Calculated results with some random noise added

Task: estimate the approximate HSE06 result for a Nb atom occupying a Ti site in rutile TiO2 (remark: sensitive to the host's soft mode).
Answer: thermodynamic +1/0 level above the valence band 2.86 eV

Task: estimate the approximate HSE06 result for Ca on Al's site next to Hf on Al's site in sapphire (Al2O3).
Answer: transition level above valence band (-1/-2) 8.1 eV

Task: estimate the approximate HSE06 result for a vacancy left by a missing Hf atom in the first coordination shell of a vacancy on the O sublattice in ferroelectric orthorhombic HfO2 (remark: v_Hf–v_O(-4) may not be converged).
Answer: ε(-3/-4) referenced to the valence band edge 5.73 eV

Q: What does approximate HSE06 give for Y replacing a Hf atom next to the O vacancy in HfZrO4 (Pc) (an ordered alloy)?
A: The thermodynamic 0/-1 level above the valence band is 4.32 eV.

Q: What does approximate HSE06 give for the Ca_Zr-Ga_Zr complex in monoclinic ZrO2 (remark: the host may rearrange around Ca_Zr–Ga_Zr(+1); a lower state of Ca_Zr–Ga_Zr(+1) may be missing; the host may rearrange around Ca_Zr–Ga_Zr(0))?
A: The +1/0 level relative to the VBM is 0.54 eV.

Task: estimate the approximate HSE06 result for the nearest-neighbour configuration of the Be monovacancy and the Be monovacancy in wurtzite BeO (remark: v_Be–v_Be can rearrange into a lower defect).
Answer: transition level above valence band (0/-1) 1.7 eV

Q: What does approximate HSE06 give for the Al_Si-Ti_Si complex in β-Si3N4?
A: The E(0/-1) − E_VBM is 0.58 eV.

Q: What does approximate HSE06 give for the Sn_Si substitutional defect adjacent to C at an interstitial site in c-Si?
A: The thermodynamic 0/-1 level above the valence band is 1.7 eV.

Q: What does approximate HSE06 give for Ti on Si's site next to interstitial N in 4H-SiC (P63mc) (remark: Ti_Si–N_i can rearrange into a lower defect)?
A: The +2/+1 charge-state transition energy above the VBM is 0.58 eV.

Q: What does approximate HSE06 give for an Al atom occupying a Mg site paired with a H atom at an interstitial site in B1 MgO?
A: The E(+2/0) − E_VBM is 4.58 eV.

Q: What does approximate HSE06 give for one Cl atom in place of a host S atom adjacent to the F_S substitutional defect in bulk 2H-MoS2?
A: The ε(+1/0) referenced to the valence band edge is 0.82 eV.

Task: estimate the approximate HSE06 result for a nearest-neighbor pair of a vacancy on the As site and Ga at an As site in zinc-blende GaAs (remark: Ga_As–v_As can rearrange into a lower defect).
Answer: ε(+1/0) above the valence band maximum 0.33 eV

Q: What does approximate HSE06 give for Si on the Al sublattice directly beside the V_N defect in 2H-AlN?
A: The transition level above valence band (-1/-3) is 5.28 eV.

Q: What does approximate HSE06 give for a complex of a vacant Se site and Al on the Zn sublattice at nearest-neighbour separation in zinc-blende ZnSe (F-43m) (remark: the host may rearrange around Al_Zn–v_Se(-1))?
A: The E(+1/-1) − E_VBM is 1.81 eV.

Q: What does approximate HSE06 give for C on N's site in wurtzite GaN (P63mc)?
A: The ε(0/-1) referenced to the valence band edge is 0.84 eV.

Q: What does approximate HSE06 give for P vacancy in zinc-blende GaP (remark: v_P(-3) can rearrange into a lower defect; v_P can rearrange into a lower defect; a lower state of v_P(-3) may be missing)?
A: The location of ε(-1/-3) above the valence band edge is 1.73 eV.

Q: What does approximate HSE06 give for a single N atom replacing C directly beside the C monovacancy in cubic diamond (C)?
A: The energy of the 0/-1 transition above the valence band top is 2.5 eV.

Task: estimate the approximate HSE06 result for Si at an Y site in C-type Y2O3.
Answer: energy of the +1/-1 transition above the valence band top 4.08 eV

Task: estimate the approximate HSE06 result for Al on Sn's site next to Al on Sn's site in rutile SnO2 (P42/mnm).
Answer: -1/-2 ionization level above the VBM 2 eV

Q: What does approximate HSE06 give for the Hf_Ga-V_Ga pair in beta-Ga2O3 (C2/m) (remark: Hf_Ga–v_Ga can rearrange into a lower defect)?
A: The transition level above valence band (0/-2) is 1.98 eV.

Q: What does approximate HSE06 give for the N_O-Ti_Hf complex in hafnon, HfSiO4?
A: The transition level above valence band (+3/+2) is 1.21 eV.

Q: What does approximate HSE06 give for a complex of Sr substituting for La and a missing La atom in hexagonal La2O3 (remark: the host may rearrange around Sr_La–v_La(0); the host may rearrange around Sr_La–v_La(-2))?
A: The thermodynamic 0/-2 level above the valence band is 0.8 eV.

Q: What does approximate HSE06 give for a B vacancy next to a missing N atom in h-BN (P63/mmc) (remark: the host may rearrange around v_B–v_N(+2); the host may rearrange around v_B–v_N(+1))?
A: The +2/+1 thermodynamic level (from VBM) is 0.06 eV.

Q: What does approximate HSE06 give for N on O's site next to Zr on Si's site in alpha-quartz SiO2 (P3221)?
A: The E(+1/0) − E_VBM is 1.86 eV.

Task: estimate the approximate HSE06 result for W at a site normally held by In directly beside an extra O atom between lattice sites in c-In2O3.
Answer: ε(+3/+1) above the valence band maximum 0.54 eV

Q: What does approximate HSE06 give for a nearest-neighbor pair of Mg substituting for Zn and substitutional Ag on the Zn sublattice in wurtzite ZnO?
A: The ε(+1/0) − E_V is 0.37 eV.

Task: estimate the approximate HSE06 result for one Al atom in place of a host Ge atom and a single H interstitial on neighbouring sites in quartz-type GeO2.
Answer: +1/0 ionization level above the VBM 0.35 eV

Task: estimate the approximate HSE06 result for O vacancy in bixbyite Sc2O3.
Answer: location of ε(0/-1) above the valence band edge 5.12 eV

Q: What does approximate HSE06 give for a H atom at an interstitial site beside a La vacancy in rhombohedral LaAlO3 (R-3c) (remark: the host may rearrange around v_La–H_i(0))?
A: The location of ε(0/-2) above the valence band edge is 0.99 eV.

Task: estimate the approximate HSE06 result for the nearest-neighbour configuration of the Zn-on-Ga substitution and the W-on-In substitution in InGaZnO4 (P2/m) (an ordered alloy).
Answer: +2/+1 level relative to the VBM 2.42 eV